# Machine-learning estimates for possibly hypothetical materials (not simulated directly)

ML-r²SCAN run on MgGeN2 (I-42d, No. 122), magnesium–germanium anti-site defect pair, charge: 0 finished: total energy change on exchanging the positions of two nearby atoms = 2.5 eV
ML-r²SCAN run on PtCoSi (Pnma, No. 62), cobalt–platinum anti-site defect pair, charge: 0 finished: total energy change on exchanging the positions of two nearby atoms = 0.1 eV
ML-r²SCAN+rVV10 run on La2FeTe4 (P21/m), Fe and Te on each other's sites, charge: 0 finished: total energy change on exchanging the positions of two nearby atoms = 3.7 eV
ML-r²SCAN run on Er2PtSi3 (P63/mmc), Pt and Si on each other's sites, charge: 0 finished: total energy change on exchanging the positions of two nearby atoms = 1.2 eV
ML-r²SCAN run on Y11Lu5O24 (P1, No. 1), yttrium–lutetium anti-site defect pair, charge: 0 finished: total energy change on exchanging the positions of two nearby atoms = -0.1 eV
ML-r²SCAN run on Ir2Y (P63/mmc, No. 194), yttrium–iridium anti-site defect pair, charge: 0 finished: total energy change on exchanging the positions of two nearby atoms = 3.9 eV
ML-r²SCAN run on ZnSb2 (P43212, No. 96), zinc–antimony anti-site defect pair, charge: 0 finished: total energy change on exchanging the positions of two nearby atoms = 2.2 eV
ML-r²SCAN run on Cu3CaGe (Cmcm, No. 63), calcium–copper anti-site defect pair, charge: 0 finished: total energy change on exchanging the positions of two nearby atoms = 2.2 eV
ML-r²SCAN run on TiHf3O8 (I-42m, No. 121), hafnium–titanium anti-site defect pair, charge: 0 finished: total energy change on exchanging the positions of two nearby atoms = 0.3 eV
ML-r²SCAN run on Nb8Rh23Ir (P4/mmm), Nb and Rh on each other's sites, charge: 0 finished: total energy change on exchanging the positions of two nearby atoms = 1.4 eV
ML-r²SCAN run on KC2N2I (C2/m), C and K on each other's sites, charge: 0 finished: total energy change on exchanging the positions of two nearby atoms = 4.5 eV
ML-r²SCAN run on SnIn2Zn9 (P4/mmm, No. 123), tin–zinc anti-site defect pair, charge: 0 finished: total energy change on exchanging the positions of two nearby atoms = 0.0 eV